{"formula": "Rb₉Cu₈BrCl₂₄", "sg": "P4₁22", "xc": "ML-r2SCAN+rVV10 and HSE06", "birefringence": 0.04}